# Output of a DFT surrogate for known or invented materials (not simulated directly)

Ag₂GeSc₂ [C2/m, #12] by ML-r2SCAN → stiffness matrix element C44 43.9 GPa
Br₆GeK₂ [Fm3̄m, #225] by ML-r2SCAN+rVV10 → stiffness matrix element C44 11.3 GPa
rubidium zinc telluride (RbZnTe₂) [I4̄2d, #122] by ML-r2SCAN+rVV10 → stiffness matrix element C44 9.1 GPa
MgSc8Ni6Pt7 [R-3m] by ML-r2SCAN → stiffness matrix element C44 46.2 GPa
Ca₃Ir₈Mg₄Ti₄Y [I4/m, #87] by ML-r2SCAN → stiffness matrix element C44 37.6 GPa
AsSb₄Sc₅Ti₆ [Amm2, #38] by ML-r2SCAN → stiffness matrix element C44 58.9 GPa
CdO₈PuTe₂ [C2/m, #12] by ML-r2SCAN+rVV10 → stiffness matrix element C44 29.2 GPa
As₂CaO₄ [P4₂/mmc, #131] by ML-r2SCAN → stiffness matrix element C44 15.8 GPa
SrZnNiO3 [Pmc21] by ML-r2SCAN+U → stiffness matrix element C44 36.9 GPa
iridium zinc phosphide (Ir₄Zn₃P) [I4/mmm, #139] by ML-r2SCAN → stiffness matrix element C44 88.4 GPa
strontium nickel hydride (SrNi₂H₆) [P6/mmm, #191] by ML-r2SCAN → stiffness matrix element C44 35.3 GPa
intermetallic Ca₃Zn₃Ru₂ [Cmcm, #63] by ML-r2SCAN → stiffness matrix element C44 27.8 GPa
O₆SbSnY [P4₂nm, #102] by ML-r2SCAN+U and PBEsol+U → stiffness matrix element C44 85.8 GPa
CHf₂Si [P6₃/mmc, #194] by ML-r2SCAN → stiffness matrix element C44 138.6 GPa
uranium tungsten nitride (UWN₂) [Pnma, #62] by ML-r2SCAN → stiffness matrix element C44 149.5 GPa
Ca₅Mg₁₆Pd₅Pt₅Y₅ [P2₁, #4] by ML-r2SCAN → stiffness matrix element C44 24.9 GPa